Approximate values from a learned model for materials that may not exist (not first-principles results):

ML-r2SCAN+rVV10 gives Zr0.59S0.24Y0.17 glass (remark: a learned potential made the glass) a formation energy of -0.8 eV/atom.
ML-r2SCAN+rVV10 predicts that silicon aluminum oxynitride glass (Si0.78Al0.22O0.064N1.217) (remark: a learned potential made the glass) has a formation energy of -1.2 eV/atom.
ML-r2SCAN+rVV10 gives amorphous P43N32Te18Nb7 oxide (remark: a learned potential made the glass) a formation energy of -1.8 eV/atom.
ML-r2SCAN+rVV10 predicts that amorphous Hf45Mg35Co20 oxide (remark: a learned potential made the glass) has a formation energy of -3.2 eV/atom.
ML-r2SCAN predicts that Fe0.54Si0.28N0.18 glass (remark: a learned potential made the glass) has a formation energy of -0.1 eV/atom.
ML-r2SCAN+rVV10 predicts that As0.61Nb0.39 glass (remark: a learned potential made the glass) has a formation energy of -0.4 eV/atom.
ML-r2SCAN+rVV10 predicts that hafnium boron oxynitride glass (Hf0.59B0.41O0.935N0.573) (remark: a learned potential made the glass) has a formation energy of -2.5 eV/atom.
ML-r2SCAN+rVV10 gives B0.9Sn0.1Ox glass (remark: a learned potential made the glass) a formation energy of -2.4 eV/atom.
ML-r2SCAN+rVV10 gives S0.52Ge0.33Sb0.15 glass (remark: a learned potential made the glass) a formation energy of -0.2 eV/atom.
ML-r2SCAN+rVV10 predicts that P0.5H0.41C0.09 glass (ρ = 2.000 g/cm³) (remark: a learned potential made the glass) has a formation energy of 0.1 eV/atom.
ML-r2SCAN+rVV10 gives non-crystalline Fe0.54Si0.29Zr0.17 (ρ = 2.628 g/cm³) (remark: a learned potential made the glass) a formation energy of 0.0 eV/atom.
ML-r2SCAN+rVV10 gives TiZrOx glass (Ti:Zr = 82:18) (remark: a learned potential made the glass) a formation energy of -3.4 eV/atom.